All values below are estimates from a machine-learned model of what the named method would give, not calculations or measurements. Some random noise has been added.

Question: For Cl on As's site next to interstitial Zr in cubic BAs (F-43m), what is the binding energy Eb (neutral defects, isolated defects minus complex) in ML-estimated HSE06? Answer: about 2.3 eV.
Evaluating the binding energy (positive if they attract) (between neutral defects) for the Cd-Cu pair (Cd_{Ge}–Cu_{Ge}) in diamond-cubic Ge (Fd-3m, cubic) with ML-estimated HSE06 gives 0.9 eV.
When an O vacancy paired with a native O interstitial in cubic yttria (Ia-3) is treated with ML-estimated HSE06, the E_bind (energy cost of separating the pair) for neutral pair from neutral constituents is about 8.2 eV.
At the ML-estimated r²SCAN+rVV10 level, the work of separation (relaxed, with the impurity staying on whichever surface gives the lower energy) for Au(001) deposited over H impurities at 3.0e14 cm⁻² on Hf-terminated orthorhombic perovskite-type SrHfO3(101) (remark: this method failed a lab check: a work of adhesion's change between two substrates) is about 1.2 J m-2.
Property: best-site segregation energy; system: the Pt_i defect at the Ge(100) face beneath a layer of Lu5Si3 (remark: an idealized interface); ML-estimated r²SCAN value: -3.7 eV.
Evaluating the neutral-state binding energy for Si at a site normally held by S as a nearest neighbour of H on the S sublattice in 1L MoS2 with ML-estimated HSE06 gives 0.71 eV.
The ML-estimated r²SCAN work of separation for Zn(0001)/B-terminated CuAl2-type W2B(001) with F impurities at 1.2e15 cm⁻² between film and substrate (remark: not checked against measurements) is 0.31 J m-2.
In ML-estimated HSE06, the interstitial trapping energy (energy before capture minus energy after, neutral charge states throughout) associated with an extra Cr atom between lattice sites trapped by a monovacancy with three Zn substituted in its first shell in diamond cubic Si (Fd-3m) is 2.0 eV.
Our ML-estimated r²SCAN estimate of the energy of segregation (dopant at the optimal interface site minus dopant in the semiconductor) for the Pt/Ge(111) heterointerface hosting interstitial Hf (remark: an idealized interface) is -3.7 eV.
Our ML-estimated HSE06 estimate of the binding energy (positive if they attract) (between neutral defects) for a substitutional Sb impurity complexed with a substitutional Fe impurity (Sb_Ge–Fe_Ge) in diamond-cubic Ge is about 1.6 eV.
Note on the Pd(111)-on-BaO-terminated cubic perovskite-type BaSnO3(001) interface carrying S at a dose of 7.9e14 cm^-2 (remark: not checked against measurements): relaxed separation work (lower of the values for leaving the impurity on the film or on the substrate) with ML-estimated r²SCAN is about 0.3 J m-2.
In the ML-estimated HSE06 description of the Pd(i)-C(Ge) complex in germanium (Ge), the association energy (neutral pair from neutral constituents, positive means attraction) is 0.5 eV.
The Eb for neutral defects (positive = bound) for the complex formed by substitutional vanadium and Mn in an interstitial position in cubic diamond (carbon), according to ML-estimated HSE06, is 3.5 eV.
For a single Zr interstitial at the boundary between Si(110) and a film of Ti (remark: an idealized interface), ML-estimated r²SCAN gives the interfacial dopant segregation energy as -2.7 eV.
The ML-estimated r²SCAN best-site segregation energy (interface minus semiconductor interior) for substitutional Bi on the Si site at the interface between alpha-FeSi2 and SiGe(100) (remark: an idealized interface) is about -0.4 eV.
The ML-estimated r²SCAN number for the bulk-to-interface segregation energy of Ca5Ge3 on Si(100) with As at a site normally held by Si at the interface (remark: an idealized interface) is about -1.0 eV.
The work of separation (relaxed, with the impurity staying on whichever surface gives the lower energy) that ML-estimated r²SCAN+rVV10 assigns to CoAl(110) on rhombohedral MoB2-type MoB2(01-12) with Cr at a coverage of 0.75 ML between them (remark: this method has passed no lab check, and failed one on pairs that react) is 4.2 J m-2.
